Within ML-r2SCAN with HSE06's shift, non-crystalline S0.36Se0.34Ge0.3 (remark: a learned potential made the glass; this method failed a lab check) is found to have a predicted Tauc gap of 1.93 eV.